These calculated values have been blurred a little, so none is exact

When substitutional B on the Si site neighboring interstitial C (B(Si)–C(i)) in 4H-SiC is calculated with approximate HSE06, the binding energy (positive if they attract) (between neutral defects) is 4.44 eV.